Crystal & Functional & Remark & Zero-frequency dielectric constant \\
\hline
melt-quenched amorphous B$_{23.2}$Ta$_{12}$O$_{64.8}$ & ML-DFT-r2SCAN & a learned potential made the glass & 8.4 \\
melt-quenched amorphous Si$_{28.1}$Y$_{9.1}$B$_{2.4}$O$_{34.4}$N$_{26}$ & ML-DFT-r2SCAN & a learned potential made the glass & 9.3 \\